Properties predicted by machine learning (not calculations):

ML-r²SCAN+U gives cubic SnMg₄Mn₆Se₁₅ (Im3̄m) a constant-volume specific heat (Cv, 298 K) of 0.358 J/(g K).

ML-r²SCAN + spin-orbit coupling predicts that monoclinic SrP₂O₆ (P2₁/m) has a spin-splitting coefficient α_CB of 0.0000 eV Å.

ML-DFT-r2SCAN gives Hf6PtGe2 (P-62m) a daylight transmission at 10 nm thickness of 22.1 %.

ML-DFT-r2SCAN predicts that trigonal Ba₈TiNbTe₃As₄ (P3̄m1) has a ħω_p (max) of 1.31 eV.

ML-DFT-r2SCAN gives MgAg9Al2 (P4/mmm) an imaginary part of the interband dielectric function at 5 eV of 3.45.

ML-r²SCAN+rVV10 predicts that monoclinic CsICl₄ (C2/c) has an elastic tensor component C12 of 9 GPa.

ML-r²SCAN with HSE06's shift gives amorphous Zr52Sc48 oxide (remark: a learned potential made the glass; this method failed a lab check) an optical constant n at 633 nm of 2.161.

ML-DFT-r2SCAN gives cubic ZrZn₂ (Fd3̄m) a lightness (L*) of 78.0.